Compound & Space group & Functional & Direct absorption onset at α = 1 μm⁻¹ [eV] \\
\hline
Tl$_2$SiS$_3$ & P-1 & ML-r²SCAN+rVV10 shifted to the HSE06 gap & 2.9 \\
CsBe$_2$ScF$_8$ & R-3 & ML-r²SCAN+rVV10 shifted to the HSE06 gap & 8.9 \\
RbLuP$_2$O$_7$ & P2$_1$/c & ML-r²SCAN shifted to the HSE06 gap & 7.9 \\
Cd$_2$SnAs$_4$ & Pnma & ML-r²SCAN+rVV10 shifted to the HSE06 gap & 1.0 \\